A fitted model's guesses for materials that may not exist

a-Sr0.7Zr0.3O1.3–4H-SiC interface / ML-r2SCAN with hybrid band edges (remark: a learned potential made the glass; this method failed a lab check) / barrier height for electrons going from 4H-SiC to Sr0.7Zr0.3O1.3: -0.22 eV
a-Ti0.6Zr0.4O2–1L-WSe2 interface / ML-r2SCAN with hybrid band edges (remark: a learned potential made the glass; this method failed a lab check) / barrier height for electrons going from WSe2 to Ti0.6Zr0.4O2: 0.04 eV
a-Si0.9Ga0.1O1.42N0.35–SiGe interface / ML-r2SCAN with hybrid band edges (remark: a learned potential made the glass; this method failed a lab check) / barrier height for electrons going from SiGe to Si0.9Ga0.1O1.42N0.35: 2.89 eV
amorphous Zr0.7Ti0.3O2 on GaN / ML-r2SCAN with hybrid band edges (remark: a learned potential made the glass; this method failed a lab check) / barrier height for electrons going from GaN to Zr0.7Ti0.3O2: 0.99 eV
a-Hf0.6Sn0.4O1.22N0.52–4H-SiC interface / ML-r2SCAN with hybrid band edges (remark: a learned potential made the glass; this method failed a lab check) / barrier height for electrons going from 4H-SiC to Hf0.6Sn0.4O1.22N0.52: -0.77 eV
a-Al0.7Si0.3N1.1–GaAs interface / ML-r2SCAN with hybrid band edges (remark: a learned potential made the glass; this method failed a lab check) / barrier height for electrons going from GaAs to Al0.7Si0.3N1.1: 1.44 eV
a-Zr0.5Sc0.5O1.5N0.17–Si interface / ML-r2SCAN with hybrid band edges (remark: a learned potential made the glass; this method failed a lab check) / barrier height for electrons going from Si to Zr0.5Sc0.5O1.5N0.17: 1.14 eV
amorphous Lu0.7Si0.3O1.65 on monolayer WSe2 / ML-r2SCAN with hybrid band edges (remark: a learned potential made the glass; this method failed a lab check) / barrier height for electrons going from WSe2 to Lu0.7Si0.3O1.65: 2.21 eV
a-Tm0.9Sc0.1O1.5–GaN interface / ML-r2SCAN with hybrid band edges (remark: a learned potential made the glass; this method failed a lab check; 4f levels left out) / barrier height for electrons going from GaN to Tm0.9Sc0.1O1.5: 1.40 eV
a-B0.7Dy0.3O1.5–GaN interface / ML-r2SCAN with hybrid band edges (remark: a learned potential made the glass; this method failed a lab check; 4f levels left out) / barrier height for electrons going from GaN to B0.7Dy0.3O1.5: 3.42 eV
a-Si2Sm2O7–InGaAs2 interface / ML-r2SCAN with hybrid band edges, after melting in r2SCAN (remark: this method failed a lab check; 4f levels left out) / barrier height for electrons going from InGaAs2 to Si2Sm2O7: 3.49 eV
amorphous Ta2Sr2O7 on Ge / ML-r2SCAN with hybrid band edges (remark: a learned potential made the glass; this method failed a lab check) / barrier height for electrons going from Ge to Ta2Sr2O7: 2.51 eV
a-B2Sr2O5–Ge interface / ML-r2SCAN with hybrid band edges (remark: a learned potential made the glass; this method failed a lab check) / barrier height for electrons going from Ge to B2Sr2O5: 2.95 eV
a-LaTaO4–1L-WS2 interface / ML-r2SCAN with hybrid band edges (remark: a learned potential made the glass; this method failed a lab check) / barrier height for electrons going from WS2 to LaTaO4: 2.28 eV
a-Sn0.6Al0.4O1.8–Ge interface / ML-r2SCAN with hybrid band edges (remark: a learned potential made the glass; this method failed a lab check) / barrier height for electrons going from Ge to Sn0.6Al0.4O1.8: 0.04 eV
a-Tb0.7Al0.3O0.91N0.39–4H-SiC interface / ML-r2SCAN with hybrid band edges (remark: a learned potential made the glass; this method failed a lab check; 4f levels left out) / barrier height for electrons going from 4H-SiC to Tb0.7Al0.3O0.91N0.39: 0.04 eV